Estimates, from a fitted model

For each compound: ML-estimated elastic constant C13 [GPa]; ML-estimated bulk modulus B [GPa]
Nb9SbO25 (I4/m) 90, 150
Ca(CsO)2 18, 36
Si0.1Al0.9 59, 80
gadolinium oxide GdO2 100, 160
intermetallic Hf0.4Ti0.6 71, 100
intermetallic Y9ErCo3 33, 48
F2 2.7, 4.0
ErIO 16, 41
sodium tin lead fluoride Na2SnPb2F10 35, 46
intermetallic Nd0.95Ho0.05 18, 33
chromium copper chloride CrCu3Cl9 12, 20
NiO2 (nickel dioxide) 39, 75
PrSm4Ge12Ru8 80, 140
cobalt germanide Co3Ge 110, 190
GeRh5 180, 240
intermetallic Eu2Mg4Tl 23, 32